{"compound": "MgV4RuO9", "space_group": "P-4m2", "method": "ML-DFT (r2SCAN)", "shear modulus [GPa]": 68}
{"compound": "Cs3Bi7O9Te3", "space_group": "P63cm, #185", "method": "ML-DFT (r2SCAN)", "electronic permittivity by r2SCAN": 5.09}
{"compound": "Mo5Si3 on CdTe(001)", "method": "ML-r²SCAN with HSE06 band edges", "remark": "this method failed a lab check", "electron barrier [eV]": 0.47}
{"compound": "TaRuSe4 homobilayer", "method": "ML-r²SCAN+rVV10", "remark": "this method failed a lab check", "work of separation [J/m²]": 0.360}